| Crystal | Method | Remark | Effective work function [eV] |
|---|---|---|---|
| TiSi3 on a-HfSiO4 | ML-r2SCAN | a learned potential made the glass; this method failed a lab check | 4.26 |
| crystalline VW on a-Al2O3, interfacial oxygen 2 nm⁻² | ML-r2SCAN | a learned potential made the glass; this method failed a lab check | 4.18 |
| BaY on a-SiO2 | ML-r2SCAN | a learned potential made the glass; this method failed a lab check | 2.81 |
| largely disordered NbCo on a-ZrO2, interfacial oxygen 2 nm⁻² | ML-r2SCAN | a learned potential made the glass; this method failed a lab check | 3.90 |
| crystalline IrOsN2 on a-HfO2, interfacial oxygen 7 nm⁻² | ML-r2SCAN | a learned potential made the glass; this method failed a lab check | 5.66 |
| crystalline Mo3WC4 on a-Al2O3, interfacial oxygen 7 nm⁻² | ML-r2SCAN | a learned potential made the glass; this method failed a lab check | 4.93 |
| crystalline AlOs on a-Al2O3, interfacial oxygen 7 nm⁻² | ML-r2SCAN | a learned potential made the glass; this method failed a lab check | 4.55 |
| HfSr on a-ZrO2, interfacial oxygen 2 nm⁻² | ML-r2SCAN | a learned potential made the glass; this method failed a lab check | 3.51 |
| largely disordered Pb3Zr on amorphous HfO2 | ML-r2SCAN | a learned potential made the glass; this method failed a lab check | 3.75 |
| Ru3Pb on a-HfO2 | ML-r2SCAN | a learned potential made the glass; this method failed a lab check | 4.30 |
| RhSc on a-Al2O3 | ML-r2SCAN | a learned potential made the glass; this method failed a lab check | 3.65 |
| Tl3Pt on a-Al2O3 | ML-r2SCAN | a learned potential made the glass; this method failed a lab check | 3.81 |
| crystalline NbRe on amorphous HfO2 | ML-r2SCAN | a learned potential made the glass; this method failed a lab check | 3.98 |
| InZr on a-HfO2 | ML-r2SCAN | a learned potential made the glass; this method failed a lab check | 3.65 |
| largely disordered Mo3V on a-Al2O3 | ML-r2SCAN | a learned potential made the glass; this method failed a lab check | 4.09 |
| crystalline Ti3MoN4 on a-ZrO2 | ML-r2SCAN | a learned potential made the glass; this method failed a lab check | 3.69 |